Estimates for ideal, clean interfaces

## TaAs (101)/B6P (01-12) stack
surrogate r2SCAN+rVV10 results
remark: this method failed a lab check: work of separation
work of separation: 2.7 J/m²

## NaF (100)/TaRuSb (110) stack
surrogate r2SCAN+rVV10 results
work of separation: 0.7 J/m²

## ZrMo2 (111)/La2GeI2 (0001) stack
surrogate r2SCAN+rVV10 results
remark: this method failed a lab check: work of separation
work of separation: 0.8 J/m²

## Pm-3m PdCu3(110) on I-42m Cu2ZnGeS4(110)
surrogate r2SCAN+rVV10 results
remark: this method failed a lab check: work of separation
work of separation: 1.8 J/m²

## Pm-3m LaPb3(111) on Pm-3n Mo3Ge(111)
surrogate r2SCAN+rVV10 results
work of separation: 2.6 J/m²

## F-43m GaSb(110) on C2/m MnPS3(001)
surrogate r2SCAN+rVV10 results
work of separation: 0.2 J/m²

## P63/mmc Ho(10-10) on R-3m NaErS2(0001)
surrogate r2SCAN+rVV10 results
remark: this method failed a lab check: work of separation
work of separation: 1.3 J/m²

## TaB2 (0001)/PdAs2 (111) stack
surrogate r2SCAN+rVV10 results
work of separation: 4.1 J/m²

## AuZn (110)/Rb2P3 (001) stack
surrogate r2SCAN+rVV10 results
remark: this method failed a lab check: work of separation
work of separation: 0.5 J/m²

## P-6m2 LiPd(10-11) on P4/mbm Hf3Si2(100)
surrogate r2SCAN+rVV10 results
work of separation: 3 J/m²

## Pbcn FeAl3Si2(100) on I4/mmm Pa(101)
surrogate r2SCAN+rVV10 results
work of separation: 3.3 J/m²

## Ag5SbS4 (110)/SiO2 (101) [I-42d] stack
surrogate r2SCAN+rVV10 results
work of separation: 1.6 J/m²